Machine-learning estimates for possibly hypothetical materials (not first-principles results)

Calculations on Zn2HgAlO4 (P-1) with ML-r2SCAN+U yield a Young modulus of 102 GPa.

With ML-DFT (r2SCAN), we obtain for Sr2Ag5Zn5 (Pmmm) a Young modulus of 74 GPa.